Calculated results with some random noise added

We ran approximate hybrid DFT (HSE06) on a selenium divacancy (v$_{Se}$–v$_{Se}$) in ZnSe (zinc selenide) and found that its charge-state transition level (+2/0) under the CBM is 1.62 eV.

When the magnesium–hydrogen complex (Mg$_{Si}$–H$_{i}$) in 4H-silicon carbide in P6$_3$mc, no. 186 is calculated with approximate hybrid DFT (HSE06), the charge-state transition level (0/-1) under the CBM is 2.14 eV.